Machine-learning estimates, not calculations

estimated HSE06 run on CuAu-I ordered InGaAs2 in P-4m2, vacancy of In next to interstitial F, an ordered alloy (remark: shallow levels aren't counted) finished: (−/2−) charge transition level below the CBM = 0.07 eV
ML-HSE06 run on diamond-cubic Ge, vacancy complexed with a vanadium interstitial defect finished: E_bind for V_Ge′ + vanadium_i^{••} ⇌ (V_Ge–vanadium_i)^{•} (positive means attraction) = 2.23 eV
estimated HSE06 run on Cu2O in Pn-3m, Ge on Cu's site next to Sc on Cu's site finished: E_bind for neutral defects (positive means attraction) = 0.54 eV
ML-HSE06 run on diamond cubic Si, substitutional In dopant complexed with a vanadium interstitial defect finished: E_bind for E_F at midgap (positive means attraction) = 0.98 eV
ML-predicted HSE06 run on 4H-SiC, Al-Co pair (Al_Si–Co_i) finished: E_bind for Al_Si′ + Co_i^{×} ⇌ (Al_Si–Co_i)′ (positive means attraction) = 0.3 eV
surrogate HSE06 run on cubic Y2O3 in #206, P-O pair (P_Y–O_i) (remark: shallow levels aren't counted) finished: (2−/4−) charge transition level above the VBM = 5.41 eV
ML-estimated HSE06 run on zinc-blende SiGe, Pt-Li pair (Pt_Ge–Li_i), ordered mixed crystal (remark: shallow levels aren't counted) finished: (+/0) charge transition level above the VBM = 0.35 eV
ML-predicted HSE06 run on 2H-AlN, C-Y pair (C_Al–Y_Al) finished: E_bind for C_Al′′′ + Y_Al^{×} ⇌ (C_Al–Y_Al)′′′ (positive means attraction) = 1.04 eV
ML-predicted HSE06 run on 2H-WS2 in P63/mmc, Se on S's site next to Zn on W's site finished: E_bind for E_F at the VBM (positive means attraction) = 0.19 eV
ML-predicted r²SCAN run on zinc-blende CdTe, Cd-vacancy-assisted migration of Cd-site Ca, q = -2 finished: migration barrier = 1.32 eV
ML-HSE06 run on c-In2O3, Na-S pair (Na_In–S_O) finished: E_bind for Na_In′′ + S_O^{×} ⇌ (Na_In–S_O)′′ (positive means attraction) = 0.55 eV
estimated HSE06 run on 2H-MoS2 in #194, Y-Ni pair (Y_Mo–Ni_i) finished: E_bind for E_F at the CBM (positive means attraction) = 0.5 eV
estimated HSE06 run on baddeleyite-type HfO2, Si-Mn pair (Si_Hf–Mn_i) (remark: shallow levels aren't counted) finished: (+/0) charge transition level above the VBM = 3.66 eV
ML-predicted HSE06 run on wurtzite GaN in P63mc, Ag on Ga's site next to interstitial Be finished: E_bind for Ag_Ga′ + Be_i^{••} ⇌ (Ag_Ga–Be_i)^{•} (positive means attraction) = 1.91 eV
estimated HSE06 run on hexagonal La2O3 in #164, Ag-Al pair (Ag_La–Al_La) (remark: shallow levels aren't counted) finished: (2−/3−) charge transition level above the VBM = 5.08 eV
ML-predicted HSE06 run on h-BN, Ti-Zr pair (Ti_B–Zr_B) finished: E_bind for Ti_B^{•} + Zr_B^{•} ⇌ (Ti_B–Zr_B)^{••} (positive means attraction) = -0.27 eV
ML-estimated r²SCAN run on Mo in Im-3m, Cl migration by the vacancy mechanism, bcc, on Mo's site, paired with a vacancy of Mo finished: migration barrier = 1.4 eV
estimated HSE06 run on alpha-quartz SiO2, Nb-P pair (Nb_Si–P_Si) (remark: shallow levels aren't counted) finished: (0/−) charge transition level above the VBM = 6.37 eV
surrogate r²SCAN run on hcp Ti, Ti-vacancy-assisted migration of Ti-site K finished: migration barrier = 1.11 eV
estimated HSE06 run on C in Fd-3m, B on C's site next to Fe on C's site (remark: shallow levels aren't counted) finished: (+/0) charge transition level below the CBM = 3.61 eV
ML-predicted HSE06 run on Ga1 In1 O4 Zn1 in #10, Fe-Na pair (Fe_i–Na_i), ordered mixed crystal finished: E_bind for Fe_i^{•} + Na_i^{•} ⇌ (Fe_i–Na_i)^{••} (positive means attraction) = -0.22 eV
ML-predicted HSE06 run on zinc-blende GaAs in #216, Te-Cr pair (Te_As–Cr_i) finished: E_bind for neutral defects (positive means attraction) = 0.17 eV
ML-estimated HSE06 run on zinc-blende AlAs in #216, Ga-Mo pair (Ga_Al–Mo_Al) (remark: shallow levels aren't counted) finished: (+/0) charge transition level above the VBM = 1.18 eV
surrogate HSE06 run on beta-Si3N4 in #176, B-Ta pair (B_Si–Ta_Si) (remark: shallow levels aren't counted) finished: (−/2−) charge transition level below the CBM = 0.7 eV
ML-predicted HSE06 run on wurtzite ZnO, Sn-Li pair (Sn_Zn–Li_i) finished: E_bind for neutral defects (positive means attraction) = 0.06 eV
ML-predicted HSE06 run on rhombohedral perovskite LaAlO3, Ag-As pair (Ag_La–As_O) finished: E_bind for neutral defects (positive means attraction) = 3.83 eV
surrogate HSE06 run on Hf1 O4 Zr1 in #7, In-Sc pair (In_Hf–Sc_Hf), ordered mixed crystal finished: E_bind for In_Hf′ + Sc_Hf′ ⇌ (In_Hf–Sc_Hf)′′ (positive means attraction) = -0.13 eV
surrogate HSE06 run on anatase (TiO2), As-Si pair (As_Ti–Si_Ti) (remark: shallow levels aren't counted) finished: (2+/+) charge transition level above the VBM = 0.61 eV
estimated r²SCAN run on Y3Al5O12 in Ia-3d, Cr migration by the interstitial mechanism, garnet, charge +3 finished: migration barrier = 1.08 eV
surrogate r²SCAN run on θ-Al2O3, O-vacancy-assisted migration of O-site Te, q = +2 finished: migration barrier = 3.02 eV
ML-r²SCAN run on hcp Ru, Ru-vacancy-assisted migration of Ru-site Cl finished: migration barrier = 1.82 eV
ML-predicted HSE06 run on zinc-blende GaSb in F-43m, B on Ga's site next to Te on Sb's site finished: E_bind for B_Ga^{×} + Te_Sb^{•} ⇌ (B_Ga–Te_Sb)^{•} (positive means attraction) = -0.14 eV